Q: What does ML-DFT (r2SCAN) give for LiBiP$_2$S$_6$ [P$\bar{1}$] (remark: without LO-TO splitting)?
A: The highest zone-center phonon is 607 cm-1.

Task: estimate the ML-DFT (r2SCAN) result for NiTe$_2$ [Pnma] (remark: without LO-TO splitting).
Answer: highest zone-center phonon 203 cm-1

Task: estimate the ML-r2SCAN+U result for FeAsO$_4$·H$_2$O [C2/c] (remark: without LO-TO splitting).
Answer: highest zone-center phonon 3150 cm-1

Q: What does ML-DFT (r2SCAN) give for Y$_9$Zr$_3$AlSnC$_6$ [Pm$\bar{3}$m] (remark: without LO-TO splitting)?
A: The highest zone-center phonon is 505 cm-1.